{"compound": "SiAlYON glass (23.4 at.% Si, 6.8 at.% Al, 5.8 at.% Y, 60.8 at.% O and 3.2 at.% N)", "method": "ML-r2SCAN with HSE06's shift", "remark": "a learned potential made the glass; this method failed a lab check", "estimated Tauc gap [eV]": 6.1}
{"compound": "H-Te-In-Si glass (25 at.% Te, 17 at.% In and 6 at.% Si, balance H)", "method": "ML-r2SCAN with HSE06's shift", "remark": "a learned potential made the glass; this method failed a lab check", "estimated Tauc gap [eV]": 1.7}
{"compound": "tin tungsten indium zirconium oxide glass (W/(Sn+W+In+Zr) = 0.12, In/(Sn+W+In+Zr) = 0.11, Zr/(Sn+W+In+Zr) = 0.07)", "method": "ML-r2SCAN with HSE06's shift", "remark": "a learned potential made the glass; this method failed a lab check", "estimated Tauc gap [eV]": 3.1}
{"compound": "amorphous Sb42Se53S5", "method": "ML-r2SCAN with HSE06's shift", "remark": "a learned potential made the glass; this method failed a lab check", "estimated Tauc gap [eV]": 1.4}